Estimated by a model fitted to DFT

| Formula | Space group | System | Functional | Result |
|---|---|---|---|---|
| anatase (titanium dioxide) | - | arsenic–scandium defect pair (As_Ti–Sc_Ti) | ML-estimated hybrid DFT (HSE06) | pairing energy ((As_Ti-Sc_Ti)⁰ formed from As_Ti⁺¹ + Sc_Ti⁻¹, energy cost of separating the pair) 0.19 eV |
| monoclinic hafnium oxide | No. 14 | tantalum–tungsten defect pair (Ta_Hf–W_Hf) | ML-predicted hybrid DFT (HSE06) | pairing energy ((Ta_Hf-W_Hf)⁻³ formed from Ta_Hf⁻¹ + W_Hf⁻¹ + e⁻, energy cost of separating the pair) 0.18 eV |